{"compound": "La2Fe14C", "space_group": "P42/mnm", "system": "(110) surface", "method": "ML-r²SCAN", "r²SCAN adsorption energy of N [eV]": -2.04}
{"compound": "Y4InC3(0001) slab", "space_group": "No. 194", "method": "an ML model of the study of adsorption in HSE06 (starting from r2SCAN's structures)", "HSE06-calculated nitrogen adsorption energy ΔE_N [eV]": -1.85}
{"compound": "Y2RuPt(1 1 2) slab", "space_group": "No. 123", "method": "an ML model of the study of adsorption in HSE06+D4 (starting from r2SCAN's structures)", "adsorption energy E_ads of OH calculated using HSE06 with the D4 dispersion correction [eV]": -2.12}
{"compound": "Zr3SiCd(1 3 0) slab", "space_group": "No. 63", "method": "an ML model of the study of adsorption in HSE06+D4 (starting from r2SCAN+rVV10's structures)", "HSE06+D4 adsorption energy of sulfur [eV]": -3.72}